Predictions of a model fitted to DFT

1. TiGeO<sub>3</sub> [P2<sub>1</sub>/m], germanium-site platinum: ML-r2SCAN+rVV10 with HSE06 band edges (remark: further charges may be stable) (0/+1) donor level above the valence band 0.9 eV
2. AgSbS2 [C2/c], F on S's site: ML-HSE (remark: further charges may be stable) (0/+1) donor level above the valence band 1.4 eV
3. Ge3P4 [P-43m], (110) surface, from the bulk band edges: ML-HSE valence band maximum below the vacuum level 5.4 eV
4. melt-quenched amorphous Fe–P (65 at.% Fe and 35 at.% P): ML-r²SCAN (remark: a learned potential made the glass) ρ 6.6 g/cm³